Predictions of a model fitted to DFT for materials that may not exist (not simulated directly):

According to ML-DFT-r2SCAN, Si-Ti-O glass (cation ratio Si:Ti = 63:37) (remark: a learned potential made the glass) has a per-atom formation energy of -2.94 eV/atom.
At the ML-DFT-r2SCAN level, silicon lanthanum aluminum oxide glass (La/(Si+La+Al) = 0.38, Al/(Si+La+Al) = 0.14) (remark: a learned potential made the glass) shows a per-atom formation energy of -3.30 eV/atom.
At the ML-r²SCAN+D3 level, amorphous Sb25Ge29Se46 (remark: a learned potential made the glass) shows a per-atom formation energy of -0.09 eV/atom.
At the ML-DFT-r2SCAN level, amorphous Si80Al14La6 oxynitride with 22% N (remark: a learned potential made the glass) shows a per-atom formation energy of -2.51 eV/atom.
According to ML-r²SCAN+D3, Se-Ge-Si-Te glass (22 at.% Ge, 21 at.% Si and 12 at.% Te, balance Se) (remark: a learned potential made the glass) has a per-atom formation energy of -0.19 eV/atom.
According to ML-DFT-r2SCAN, MgSiON glass (25.9 at.% Mg, 18 at.% Si, 44.9 at.% O and 11.2 at.% N) (remark: a learned potential made the glass) has a per-atom formation energy of -2.52 eV/atom.
According to ML-DFT-r2SCAN, SiSrScON glass (19.7 at.% Si, 15.9 at.% Sr, 6.3 at.% Sc, 44.7 at.% O and 13.4 at.% N) (remark: a learned potential made the glass) has a per-atom formation energy of -2.77 eV/atom.
According to ML-DFT-r2SCAN, YSiTaON glass (24.5 at.% Y, 9.6 at.% Si, 4.2 at.% Ta, 52.5 at.% O and 9.3 at.% N) (remark: a learned potential made the glass) has a per-atom formation energy of -3.17 eV/atom.